triclinic Ca2InS4 (P-1), S_Ca defect, optimal growth conditions for forming the defect | ML-r2SCAN with HSE06 band edges (remark: further charges may be stable) | midgap formation energy 1.29 eV